Values estimated by a neural network for known or invented materials (not first-principles results)

Pt(111)/Fe2P-type Pd₂Si(101̄1) interface
functional: ML-r2SCAN+rVV10
interfacial distance: 1.7 Å

Cd(0001)/SnO2-terminated cubic perovskite-type BaSnO₃(001) interface
functional: ML-r2SCAN+rVV10
interfacial distance: 2.5 Å

K(110)/δ-MoN-type MoN(0001) interface
functional: ML-r2SCAN+rVV10
interfacial distance: 1.9 Å

Cu(001)/delafossite-type CuAlO₂(011̄2) interface
functional: ML-r2SCAN+rVV10
interfacial distance: 1.9 Å

La(111)/Si₃N₄(101̄0) (α-silicon nitride type) interface
functional: ML-r2SCAN+rVV10
interfacial distance: 1.9 Å

CoAl(110) on Pt2Si(100) (ThH2 structure)
functional: ML-r2SCAN+rVV10
interfacial distance: 2.0 Å

CuZn(110)/tugarinovite-type MoO₂(010) interface
functional: ML-r2SCAN+rVV10
interfacial distance: 1.7 Å

CuPd(110)/M′-fergusonite-type YTaO₄(1̄11) interface
functional: ML-r2SCAN+rVV10
interfacial distance: 1.9 Å

CuAu(101)/orthorhombic perovskite-type NaTaO₃(010) interface
functional: ML-r2SCAN+rVV10
interfacial distance: 2.2 Å

TiAl(101)/zircon-type ZrSiO₄(100) interface
functional: ML-r2SCAN+rVV10
interfacial distance: 1.7 Å

NiAl(110)/andalusite-type Al₂SiO₅(001) interface
functional: ML-r2SCAN+rVV10
interfacial distance: 1.9 Å

Cr(110) on HfSi(111) (FeB structure)
functional: ML-r2SCAN+rVV10
interfacial distance: 1.6 Å